Estimates for ideal, clean interfaces

KErS2 (0001) [R-3m] with a Pd3P2S8 (0001) [P-3m1] overlayer / estimated r2SCAN+rVV10 / work per unit area to separate the interface into two free surfaces 0.32 J m⁻²